Machine-learning estimates, not calculations

Within surrogate r2SCAN+rVV10, a film of AlTi4N3(0001) on Ir2Si(001) is found to have a work of separation per unit area of 5.5 J/m^2.
a film of SrN6(113) on CuGaS2(101) was studied in surrogate r2SCAN+rVV10, where its work of separation per unit area equals 0.58 J/m^2.
Within surrogate r2SCAN+rVV10, a film of rhombohedral Ga2O3(0001) on IrF3(0001) is found to have a work of separation per unit area of 2.74 J/m^2.
Within surrogate r2SCAN+rVV10, a film of TiC(100) on KSmS2(10-14) (remark: this method failed a lab check: work of separation) is found to have a work of separation per unit area of 0.66 J/m^2.
a film of Ta(110) on ZnF2(100) was studied in surrogate r2SCAN+rVV10 (remark: this method failed a lab check: work of separation), where its work of separation per unit area equals 2.68 J/m^2.
Within surrogate r2SCAN+rVV10, a film of Ba2Nb5O9(001) on SiSe2(010) (remark: this method failed a lab check: work of separation) is found to have a work of separation per unit area of 0.68 J/m^2.
Within surrogate r2SCAN+rVV10, a film of Ta6S(10-1) on CaCN2(01-12) (remark: this method failed a lab check: work of separation) is found to have a work of separation per unit area of 1.07 J/m^2.
Within surrogate r2SCAN+rVV10, a film of Zr3Te(110) on YGe(010) is found to have a work of separation per unit area of 2.84 J/m^2.